Machine-learning estimates, not calculations

We ran surrogate HSE06 on one Bi atom in place of a host C atom next to F on the C sublattice in 4H-SiC [P63mc] (remark: shallow levels aren't counted) and found that its E_C − ε(0/-1) is 0.26 eV.